Properties predicted by machine learning for real and hypothetical materials (not calculations).

[ML-r2SCAN+rVV10] LiI (110) on BP (110) (remark: this method failed a lab check): work of separation per unit area = 0.50 J m-2
[ML-r2SCAN+rVV10] MgSiN2 (100) on hexagonal CdSe (0001)A (remark: this method failed a lab check): work of separation per unit area = 1.02 J m-2
[ML-r2SCAN+rVV10] P4/nmm BiOBr(001) on Fm-3m TaN(100) (remark: this method failed a lab check): work of separation per unit area = 0.63 J m-2
[ML-r2SCAN+rVV10] Fe4N (111) on Ti3AlC2 (0001) (remark: this method failed a lab check): work of separation per unit area = 5.12 J m-2
[ML-r2SCAN+rVV10] ZrGe2 (021) on AlGa3N4 (010) [wurtzite (11-20)] (remark: this method failed a lab check): work of separation per unit area = 1.46 J m-2
[ML-r2SCAN+rVV10] Mo (100) on ZnO (11-20) (remark: this method failed a lab check): work of separation per unit area = 2.70 J m-2
[ML-r2SCAN+rVV10] BiSe2 (100) on ScF3 (100) (remark: this method failed a lab check): work of separation per unit area = 0.42 J m-2
[ML-r2SCAN+rVV10] Fm-3m Ir(111) on P63/mmc Nb2AlC(0001) (remark: this method failed a lab check): work of separation per unit area = 6.51 J m-2
[ML-r2SCAN+rVV10] SrS2 (112) on In2Ge2O7 (111), lattice match 2 (remark: this method failed a lab check): work of separation per unit area = 1.42 J m-2
[ML-r2SCAN+rVV10] F-43m GaSb(110) on Fm-3m Cs2GeF6(110) (remark: this method failed a lab check): work of separation per unit area = 0.19 J m-2
[ML-r2SCAN+rVV10] Fm-3m MnSe(100) on P4/nmm PtOSe(001) (remark: this method failed a lab check): work of separation per unit area = 0.58 J m-2
[ML-r2SCAN+rVV10] Pnma Ru4Si3(001) on Immm CsS(011) (remark: this method failed a lab check): work of separation per unit area = 1.09 J m-2
[ML-r2SCAN+rVV10] Cmce P(010) on Fm-3m MgO(100) (remark: this method failed a lab check): work of separation per unit area = 0.40 J m-2
[ML-r2SCAN+rVV10] MgAl2O4 (110) on Nb3S4 (10-10) (remark: this method failed a lab check): work of separation per unit area = 1.40 J m-2
[ML-r2SCAN+rVV10] BaSiF6 (10-10) on Ag5SbS4 (110) (remark: this method failed a lab check): work of separation per unit area = 0.30 J m-2
[ML-r2SCAN+rVV10] cubic ZrO2 (110) on SrSi6N8 (010) (remark: this method failed a lab check): work of separation per unit area = 2.30 J m-2
[ML-r2SCAN+rVV10] ZrOS (110) on AlF3 (0001), lattice match 2 (remark: this method failed a lab check): work of separation per unit area = 1.39 J m-2
[ML-r2SCAN+rVV10] PdCoO2 (0001) on hexagonal MoS2 (0001) (remark: this method failed a lab check): work of separation per unit area = 2.20 J m-2
[ML-r2SCAN+rVV10] ThSe (100) on Cu2GeTe3 (010) (remark: this method failed a lab check): work of separation per unit area = 1.26 J m-2
[ML-r2SCAN+rVV10] C2/m BaBiO3(111) on F-43m SiC(110) (remark: this method failed a lab check): work of separation per unit area = 3.08 J m-2
[ML-r2SCAN+rVV10] Ta2O5 (100) on MoSe2 (0001), lattice match 2 (remark: this method failed a lab check): work of separation per unit area = 0.37 J m-2
[ML-r2SCAN+rVV10] tetragonal GeO2 (101) on cubic La2O3 (110) (remark: this method failed a lab check): work of separation per unit area = 1.15 J m-2
[ML-r2SCAN+rVV10] I-42d ZnGeAs2(110) on P-3m1 SnS2(0001) (remark: this method failed a lab check): work of separation per unit area = 0.23 J m-2
[ML-r2SCAN+rVV10] Co2MnSi (110) on Au (111) (remark: this method failed a lab check): work of separation per unit area = 3.04 J m-2
[ML-r2SCAN+rVV10] FeSe2 (010) on NaScO2 (10-14) (remark: this method failed a lab check): work of separation per unit area = 0.42 J m-2
[ML-r2SCAN+rVV10] Pnnm Bi2O2S(021) on R3m InSe(0001) (remark: this method failed a lab check): work of separation per unit area = 0.25 J m-2
[ML-r2SCAN+rVV10] Na (110) on TbN (100) (remark: this method failed a lab check): work of separation per unit area = 0.59 J m-2
[ML-r2SCAN+rVV10] Sn (110) on tetragonal ZrO2 (100), lattice match 3 (remark: this method failed a lab check): work of separation per unit area = 0.74 J m-2
[ML-r2SCAN+rVV10] LiCl (100) on CeO2 (111) (remark: this method failed a lab check): work of separation per unit area = 0.64 J m-2
[ML-r2SCAN+rVV10] Se (10-10) on LiPb (11-20) (remark: this method failed a lab check): work of separation per unit area = 0.91 J m-2
[ML-r2SCAN+rVV10] NiSb (10-10) on Ti3Al (0001), lattice match 2 (remark: this method failed a lab check): work of separation per unit area = 2.70 J m-2
[ML-r2SCAN+rVV10] FeNi3 (110) on LiTa3O8 (110) (remark: this method failed a lab check): work of separation per unit area = 1.50 J m-2